formula	space group	system	method	valence band maximum below the vacuum level [eV]
vacancy-ordered double perovskite Cs2TeI6	-	(331) surface plane, from the bulk band edges	ML-r2SCAN+rVV10	6.03
Ba3Ra9Al4H4O16	P63/mmc	(0001) surface, from the bulk band edges	ML-r2SCAN+rVV10	3.34
Sr3AlN3	P63/m, hexagonal	(10-11) surface plane, from the bulk band edges	ML-HSE06	2.58
BaSrAg2P2	P-3m1	(10-12) surface, from the bulk band edges	ML-HSE06	3.05
K2C2O4	Pbam, orthorhombic	(021) surface plane, from the bulk band edges	ML-r2SCAN	5.51
Zn2NiO3	Pmmn, orthorhombic	(001) surface plane, from the bulk band edges	ML-HSE06	5.61
Fe3Ga2Si3	P-1, triclinic	(10-1) surface plane, from the bulk band edges	ML-r2SCAN	4.37
Cs5Sb3C9Cl3F33	P-1, triclinic	(10-1) surface plane, from the bulk band edges	ML-HSE06	7.67
CaGaF5	C2/c, monoclinic	(001) surface plane, from the bulk band edges	ML-r2SCAN+U	9.56
TlGa2F9	P321, trigonal	(30-32) surface plane, from the bulk band edges	ML-HSE06	12.06
Mg3Pa2O8	C2/c	(010) surface, from the bulk band edges	ML-r2SCAN	6.29
CsLi17VSb5S24	P1, triclinic	(010) surface plane, from the bulk band edges	ML-r2SCAN+rVV10	6.08